Estimates, from a fitted model

Columns: ML-estimated fundamental gap [electron-volts]; ML-estimated highest phonon frequency [cm-1]; ML-estimated melting point [kelvin]; ML-estimated mean atomic volume [Å³/atom]
Ag2 Ge1 Mg1 S4: 2.73, 410, 1169, 22.1
CdTeO: 1.82, 440, 1022, 20.8
Gd2SeI2O11: 4.36, 870, 1136, 14.87
Mg₀.₈Mn₀.₂GeN₂: 3.24, 830, 1736, 12.07
KSbTe₀.₅S₀.₅O₆ (space group #227): 3.20, 1100, 1267, 14.43
Bi2 Br2 O11 S1: 3.92, 1000, 772, 15.10
LiTa3Cd4O12: 4.06, 830, 1719, 12.30
Cd2GaAgSe4: 1.44, 240, 1224, 26.2